| Crystal | Theory | Interfacial energy σ [J m-2] |
|---|---|---|
| Y3Si5/ZnO (10-10) | ML-r²SCAN | -2.96 |
| V3Si/InGaP2 (001) | ML-r²SCAN | 0.23 |
| MgCu2/AlN (000-1) | ML-r²SCAN | 1.73 |
| Fe3Si on Si(111), with segregated Hf | ML-r²SCAN | 1.10 |
| ScRe2 on β-Ga2O3(-201) | ML-r²SCAN | -2.92 |
| VFe/ZnS (001) | ML-r²SCAN | 1.48 |
| Cd on GaP(001) | ML-r²SCAN | 0.70 |
| TiPt8/InAlP2 (001) | ML-r²SCAN | -0.13 |
| ScB2/O-terminated diamond (001) | ML-r²SCAN | -4.85 |
| ScGa2/AlAs (110) | ML-r²SCAN | 0.54 |
| ScCu/ZnS (001) | ML-r²SCAN | -1.51 |
| TiSi/SiGe (001) | ML-r²SCAN | 1.53 |
| Sr/AlGaAs2 (001) | ML-r²SCAN | -2.31 |
| NiSi2/ZnO (000-1) | ML-r²SCAN | -1.37 |
| MoSi2/ZnO (0001) | ML-r²SCAN | -0.41 |
| Ni3B on N-terminated diamond(111) | ML-r²SCAN | 4.97 |
| ScSe/ZnO (10-10) | ML-r²SCAN | -3.18 |
| Rh/3C-SiC (001) | ML-r²SCAN | 0.53 |
| RhAs/BP (110) | ML-r²SCAN | 1.41 |
| TaAl3/β-Ga2O3 (001) | ML-r²SCAN | -2.06 |
| AgZn/AlN (0001) | ML-r²SCAN | 1.78 |
| HfB2 on N-terminated diamond(001) | ML-r²SCAN | 2.61 |
| NiSb on CdZnTe2(001) | ML-r²SCAN | 0.82 |
| Nb3Au2/AlGaN2 (000-1) | ML-r²SCAN | 0.92 |